Machine-learning estimates, not calculations

3C-SiC, diffusion of the O<sub>Si</sub>-V<sub>Si</sub> complex, 2- charge state
functional: ML-estimated DFT (r2SCAN)
migration barrier: 5.77 eV